NiPtSnO6 [P42nm] was studied in ML-HSE06, where its estimated VBM–CBM gap equals 0.50 eV. Mn₂Ta₂O₇ (manganese tantalum oxide) [C2/m] was studied in ML-HSE06, where its estimated VBM–CBM gap equals 4.19 eV.